Estimated by a model fitted to DFT

With estimated r2SCAN+rVV10, we obtain for P-3m1 Co2AlSi2(0001) on P6/mmm YCu5(10-10) a work of separation of 3.19 J/m².

With estimated r2SCAN+rVV10, we obtain for cubic Nb₃Pt(110) deposited on monoclinic NbSe₃(001) a work of separation of 3.29 J/m².